At the ML-r²SCAN level, Zr9Al10IrPdRh4 [P2/m] shows a lowest plasma frequency of 1.56 eV.

According to ML-r²SCAN, intermetallic Zr2Pd2GaBi [I-42d] (at T = 300 K) has a frequency below which heat is carried (50%) of 45.1 cm-1.